Properties predicted by machine learning for materials that may not exist:

formula, symmetry, case, method, remark, result
Ni(001) deposited on CaF2(111), -, -, ML-r2SCAN+rVV10 with HSE06 band edges, -, electron barrier 3.67 eV
ordered GaAs0.5P0.5, P-4m2, "(001)-oriented surface, from the bulk band edges", ML-r²SCAN, -, ionization potential 4.94 eV
BaBiO2Cl, Cmcm, -, ML-HSE, -, electronic permittivity 3.71
monolayer PdSe2 contacted by NiAl(110), -, -, ML-r2SCAN+rVV10, -, unrelaxed work of separation 2.63 J/m²
La4Rh7P6, Im-3m, -, ML-r2SCAN+rVV10, -, bulk modulus 138 GPa
Mg4V2S9, P2_1, "Al-on-Mg substitution, at the defect's most favorable μ limit", ML-r2SCAN with HSE06 band edges, further charges may be stable, formation energy with Fermi level in mid gap 0.11 eV
monolayer GaTe contacted by Ga(010), -, -, ML-r2SCAN+rVV10, -, unrelaxed work of separation 0.41 J/m²
V3Fe8Ni12B6, Fm-3m, -, ML-r²SCAN, -, energy of formation -0.22 eV per atom
a-Mg35Ni32Ti33, -, -, ML-r²SCAN, a learned potential made the glass; the modulus is about 15% above a fully relaxed glass's, Young's modulus 77 GPa
glassy Si0.87Zr0.08P0.05O2.025, -, -, ML-r²SCAN, a learned potential made the glass, static dielectric constant 4.35
amorphous Tb15Si23As9Te53, -, -, ML-r2SCAN+D3, a learned potential made the glass, predicted gap without tail states 1.46 eV
amorphous Si50K33P9B8 oxide, -, -, ML-r2SCAN with HSE06's shift, a learned potential made the glass; this method failed a lab check, predicted Tauc gap 6.40 eV
V(110) deposited on V-terminated V2AlC(0001), -, -, ML-r2SCAN+rVV10, this method failed a lab check, work of separation 5.47 J/m²
Sn on amorphous ZrO2 with 4.5 O/nm² between them, -, -, ML-r²SCAN, a learned potential made the glass, unrelaxed work of separation 2.53 J/m²
YbSi3, Pm-3m, (211)-oriented surface, ML-GGA-PBEsol, -, surface energy 1.10 J/m²
ErPdBi, F-43m, (110)-oriented surface, ML-r²SCAN, -, work function 3.64 eV
K2LiRhAs2, Ibam, -, ML-r²SCAN, -, plasma frequency 2.22 eV
Ca4P6N12Se, I-43m, -, "ML-r2SCAN, quasi-harmonic to first order", -, mean linear thermal expansion at 300 K by r2SCAN 3.8 10⁻⁶/K
K2ZnF4, I4/mmm, F on Zn's site, ML-HSE, further charges may be stable, transition level above valence band (0/-1) 1.28 eV
MgIn2I4, P4_2/mbc, (100)-oriented surface, ML-r²SCAN, -, ionization potential 5.59 eV
glassy Ta0.57Mg0.31Si0.12O1.975, -, -, ML-HSE, a learned potential made the glass, predicted gap with tail states 4.87 eV
Y2Ti12Mn4Bi2Rh, Pmmm, -, ML-r²SCAN, -, bulk modulus 93 GPa
RbBa2I5, P2_1/c, -, ML-r2SCAN+rVV10, -, shear modulus 9.0 GPa
glassy Ge24In17Sb40Si19, -, -, ML-r2SCAN+rVV10, a learned potential made the glass, Young's modulus 50.2 GPa